Surrogate-model predictions for possibly hypothetical materials (not calculations)

Within ML-DFT (r2SCAN), a crystalline Mo₃ScN₄ gate on a-HfO₂ (remark: a learned potential made the glass; this method failed a lab check) is found to have a gate electrode EWF of 3.8 eV.

Within ML-RPBE, the (10-10) surface plane of GeNi₃ (P6₃/mmc, no. 194) is found to have a RPBE adsorption energy of O of 0.7 eV.

a-Se-Sn (24 at.% Sn, balance Se) was studied in ML-r2SCAN+rVV10 (remark: a learned potential made the glass), where its E equals 18 GPa.

a tetragonal CuAl₂(101)/cubic CrN(100) stack was studied in ML-r2SCAN+rVV10 with HSE06 band edges (remark: this method failed a lab check), where its barrier height Φ_Bn equals 0.4 eV.

Within ML-r2SCAN+rVV10, Al₃CoGa₂₁O₄₀V₇ (P3m1, no. 156) is found to have a bulk modulus of 188 GPa.

O₉PdV₄ (P4/n, no. 85) was studied in ML-r2SCAN+U and PBEsol+U, where its ε_∞ equals 7.6.

Within ML-hybrid DFT (HSE06), FeO₆PaTi (P4₂nm, no. 102) is found to have an ε_∞ of 5.4.

Within ML-DFT (r2SCAN), Ag3SbS4 (I-42m) (at 300 K) is found to have an isotopically pure lattice thermal conductivity of 0.4 W m⁻¹ K⁻¹.